ErMoO4Cl (#12) | ML-r2SCAN | static dielectric constant: 9.2
(001) Ag4ZnF6 surface (#128), from the bulk band edges | ML-r2SCAN | valence band maximum below the vacuum level: 6.10 eV
(21-31) ZrScW8N8 surface (#189) | ML-r2SCAN | surface energy γ: 2.70 J/m2
(100) Y4Mg3Pd2 surface (#10) | ML-r2SCAN | surface energy γ: 0.97 J/m2
SrCr3(P2O7)2 (#14) | ML-r2SCAN+U | electron effective mass m*: 26.9 m_0
(101) Cr2GeB2 surface (#127) | ML-PBEsol | vacuum work function: 4.80 eV
CaIn2FeGe3Rh3 (F-43m) | ML-r2SCAN | bulk modulus B: 108 GPa
CoCu3GeMo (#12) | ML-r2SCAN | plasma frequency: 3.01 eV